Surrogate-model predictions (not simulated directly)

## RbHCl (space group P2_1/c, no. 14)
ML-r2SCAN+rVV10 results
hole effective mass: 7.1 m₀